Formula & Space group & Case & Functional & Remark & Result \\
\hline
monolayer GeS on Cu(110) & - & - & ML-r²SCAN+rVV10 with HSE06 band edges & this method failed a lab check & φBn 0.91 eV \\
silicon aluminum oxynitride glass (Si₀.₈₂Al₀.₁₈O₀.₃₁₇N₁.₀₆₂) & - & - & ML-r²SCAN with HSE06's shift & a learned potential made the glass; this method failed a lab check & predicted band gap energy by the Tauc method 4.81 eV \\
P4/mmm K2PtCl4(201) on I-42d CuInSe2(101) & - & - & ML-r²SCAN+rVV10 with HSE06 band edges & - & valence band offset Ev(K₂PtCl₄) − Ev(CuInSe₂) -1.40 eV \\
O6 Te1 Zr2 & P2₁/c, No. 14 & - & ML-r²SCAN+D4 & - & bulk modulus K 87 GPa \\
Ga1 Ni1 Pd1 Pt1 & F4̄3m, No. 216 & - & ML-DFT (r2SCAN) & - & E_f -0.40 eV atom⁻¹ \\
monolayer ZrNCl on NiSi2(110) & - & - & ML-r²SCAN+rVV10 & - & unrelaxed separation energy per unit area 0.28 J/m2 \\
F2 N3 P2 Rb1 & P4₃32, No. 212 & - & ML-HSEsol & - & predicted bandgap energy 6.19 eV \\
crystalline Nb₃W on a-ZrO₂ & - & - & ML-DFT (r2SCAN) & a learned potential made the glass & unrelaxed interfacial separation energy per unit area 3.38 J/m2 \\
Cl6 In2 Li1 Tl2 & P1̄, No. 2 & - & ML-r²SCAN+U+rVV10 & - & me* 1.10 m_e \\
Ti₃Au/zinc selenide (110) & - & - & ML-DFT (r2SCAN) & - & interface energy E_int 0.24 J/m2 \\
Ba1 O7 Pb2 Ti2 & Imm2, No. 44 & - & ML-DFT (r2SCAN) & - & E_f -2.68 eV atom⁻¹ \\
Ba2 Hf1 O4 & P2₁/c, No. 14 & (011) slab, from the bulk band edges & ML-hybrid DFT (HSE06) & - & ionization potential 5.36 eV \\